Estimated by a model fitted to DFT

crystal & method & remark & result \\
\hline
tetragonal Hf$_3$Ge$_2$(100) deposited on mullite-type Bi$_2$Al$_4$O$_9$(010) & estimated r²SCAN+rVV10 & this method failed a lab check: work of separation & work per unit area to separate the interface into two free surfaces 2.16 J/m² \\
cubic LaRh$_2$(111) deposited on tetragonal Bi$_2$OS$_2$(001) & estimated r²SCAN+rVV10 & this method failed a lab check: work of separation & work per unit area to separate the interface into two free surfaces 1.63 J/m² \\
tetragonal dimolybdenum boride (101) deposited on orthorhombic hafnium disilicide (001) & estimated r²SCAN+rVV10 & - & work per unit area to separate the interface into two free surfaces 4.13 J/m² \\
cubic iridium(110) deposited on PbFCl-type calcium hydride bromide (001) & estimated r²SCAN+rVV10 & this method failed a lab check: work of separation & work per unit area to separate the interface into two free surfaces 0.56 J/m² \\
monoclinic Nb$_2$Se(001) deposited on cubic FeCo(110) & estimated r²SCAN+rVV10 & - & work per unit area to separate the interface into two free surfaces 2.36 J/m² \\
C15 MgCu$_2$(111) deposited on palmierite-type barium orthovanadate (0001) & estimated r²SCAN+rVV10 & this method failed a lab check: work of separation & work per unit area to separate the interface into two free surfaces 1.18 J/m² \\
P-6m2 ZrTe(10-11) on Pnnm Pd2B(101) & estimated r²SCAN+rVV10 & - & work per unit area to separate the interface into two free surfaces 2.81 J/m² \\
tetragonal niobium phosphide (001) deposited on WC-type molybdenum phosphide (10-11) & estimated r²SCAN+rVV10 & - & work per unit area to separate the interface into two free surfaces 4.34 J/m² \\
rhombohedral yttrium oxyfluoride (01-12) deposited on hexagonal tungsten disulfide (0001) & estimated r²SCAN+rVV10 & - & work per unit area to separate the interface into two free surfaces 0.33 J/m² \\
rhombohedral RbSmSe$_2$(10-14) deposited on tetragonal palladium sulfide (110) & estimated r²SCAN+rVV10 & - & work per unit area to separate the interface into two free surfaces 0.63 J/m² \\
fcc cobalt(111) deposited on tetragonal InPS$_4$(100) & estimated r²SCAN+rVV10 & this method failed a lab check: work of separation & work per unit area to separate the interface into two free surfaces 1.76 J/m² \\
tetragonal titanium trialuminide (001) deposited on tetragonal Ba$_4$Sb$_2$O(001) & estimated r²SCAN+rVV10 & this method failed a lab check: work of separation & work per unit area to separate the interface into two free surfaces 1.22 J/m² \\
tetragonal lithium cyanamide (101) deposited on tetragonal calcium hydride chloride (001) & estimated r²SCAN+rVV10 & - & work per unit area to separate the interface into two free surfaces 0.23 J/m² \\
bcc sodium(110) deposited on cubic zinc selenide (100) & estimated r²SCAN+rVV10 & this method failed a lab check: work of separation & work per unit area to separate the interface into two free surfaces 0.79 J/m² \\
rhodium(111) coating on divanadium carbide (110) & estimated r²SCAN+rVV10 & this method has passed no lab check, and failed one on pairs that react & reversible work per unit area to separate the interface into two free surfaces 5.27 J/m² \\
C15 YNi$_2$(110) deposited on antiperovskite Sr$_3$BiN(110) & estimated r²SCAN+rVV10 & this method failed a lab check: work of separation & work per unit area to separate the interface into two free surfaces 2.01 J/m² \\